Properties predicted by machine learning (not simulated directly)

rosiaite-type PbSb$_{2}$O$_{6}$(11-20) covered by tetragonal Ca$_{4}$Sb$_{2}$O(001)
functional: ML-r2SCAN+rVV10 with HSE06 band edges
valence-band offset (Ca$_{4}$Sb$_{2}$O minus PbSb$_{2}$O$_{6}$): 2.5 eV

hexagonal LaSeF(0001) covered by rhombohedral RbDyO$_{2}$(0001)
functional: ML-r2SCAN+rVV10 with HSE06 band edges
remark: 4f levels left out
valence-band offset (RbDyO$_{2}$ minus LaSeF): 1.0 eV

cubic SrTiO$_{3}$(110) covered by cubic AlP(110)
functional: ML-r2SCAN+rVV10 with HSE06 band edges
valence-band offset (AlP minus SrTiO$_{3}$): 2.7 eV

cubic CaSe(100) covered by trigonal Mg$_{3}$Sb$_{2}$(0001)
functional: ML-r2SCAN+rVV10 with HSE06 band edges
valence-band offset (Mg$_{3}$Sb$_{2}$ minus CaSe): 2.0 eV

I41/amd LuPO4(100) on P43212 SiO2(100)
functional: ML-r2SCAN+rVV10 with HSE06 band edges
valence-band offset (LuPO$_{4}$ minus SiO$_{2}$): 0.1 eV

orthorhombic CaBr$_{2}$(010) covered by cubic KZnF$_{3}$(100)
functional: ML-r2SCAN+rVV10 with HSE06 band edges
valence-band offset (KZnF$_{3}$ minus CaBr$_{2}$): -1.9 eV

BeP(100) (Pbca) covered by orthorhombic CoAsS(010)
functional: ML-r2SCAN+rVV10 with HSE06 band edges
valence-band offset (CoAsS minus BeP): -0.5 eV

Fm-3m SrSe(100) on R-3m RbLuO2(0001)
functional: ML-r2SCAN+rVV10 with HSE06 band edges
valence-band offset (SrSe minus RbLuO$_{2}$): -2.3 eV

cubic HfO$_{2}$(110) covered by wurtzite-stannite Cu$_{2}$MgSiS$_{4}$(110)
functional: ML-r2SCAN+rVV10 with HSE06 band edges
valence-band offset (Cu$_{2}$MgSiS$_{4}$ minus HfO$_{2}$): 2.3 eV

F-43m GaAs(100) on R-3m RbPrSe2(10-11)
functional: ML-r2SCAN+rVV10 with HSE06 band edges
remark: 4f levels left out
valence-band offset (GaAs minus RbPrSe$_{2}$): 1.4 eV

tetragonal Pb$_{2}$ZrTiO$_{6}$(110) [perovskite (100)] covered by cubic MnS(100)
functional: ML-r2SCAN+rVV10 with HSE06 band edges
valence-band offset (MnS minus Pb$_{2}$ZrTiO$_{6}$): 1.7 eV

cubic ZnS(100) covered by ilmenite-type CaSnO$_{3}$(10-14)
functional: ML-r2SCAN+rVV10 with HSE06 band edges
valence-band offset (CaSnO$_{3}$ minus ZnS): -2.1 eV

tetragonal ZnGeP$_{2}$(110) covered by chalcopyrite AgInTe$_{2}$(001)
functional: ML-r2SCAN+rVV10 with HSE06 band edges
valence-band offset (AgInTe$_{2}$ minus ZnGeP$_{2}$): 0.3 eV

Fm-3m CaSe(100) on I4/mmm Ca4Sb2O(001), fit 2
functional: ML-r2SCAN+rVV10 with HSE06 band edges
valence-band offset (CaSe minus Ca$_{4}$Sb$_{2}$O): -1.5 eV

monoclinic InTaO$_{4}$(110) covered by cubic SrTiO$_{3}$(100)
functional: ML-r2SCAN+rVV10 with HSE06 band edges
valence-band offset (SrTiO$_{3}$ minus InTaO$_{4}$): 1.0 eV

cubic Ge(110) covered by wolframite-type InNbO$_{4}$(010), coincidence cell 3
functional: ML-r2SCAN+rVV10 with HSE06 band edges
valence-band offset (InNbO$_{4}$ minus Ge): -3.6 eV